Estimated by a model fitted to DFT

Crystal; Method; Remark; Result
Y(0001) in contact with TaSi2(10−11) (C40 structure); surrogate r2SCAN+rVV10; this method has passed no lab check, and failed one on pairs that react; reversible work per unit area to separate the interface into two free surfaces 3.05 J m-2
I-4 Cu2ZnSnSe4(100) on Pnma CaSnO3(010); surrogate r2SCAN+rVV10; -; work per unit area to separate the interface into two free surfaces 0.49 J m-2
I4/mcm Nb5Ge3(110) on Fm-3m Rb2PbCl6(110); surrogate r2SCAN+rVV10; this method failed a lab check: work of separation; work per unit area to separate the interface into two free surfaces 2.37 J m-2
Pbam Pb3O4(100) on F-43m BN(110); surrogate r2SCAN+rVV10; -; work per unit area to separate the interface into two free surfaces 1.55 J m-2
hexagonal Nb3Se4(10-10) deposited on hexagonal Re(10-11); surrogate r2SCAN+rVV10; -; work per unit area to separate the interface into two free surfaces 2.3 J m-2
tetragonal Pa(110) deposited on tetragonal CuInSe2(110); surrogate r2SCAN+rVV10; this method failed a lab check: work of separation; work per unit area to separate the interface into two free surfaces 2.24 J m-2
Ga(010) on Ti-ended CaTiO3(010) (orthorhombic perovskite structure); surrogate r2SCAN+rVV10; this method failed a lab check: a work of adhesion's change between two substrates; reversible work per unit area to separate the interface into two free surfaces 0.89 J m-2
tetragonal CoF2(100) deposited on cubic SrTe(100); surrogate r2SCAN+rVV10; -; work per unit area to separate the interface into two free surfaces 0.9 J m-2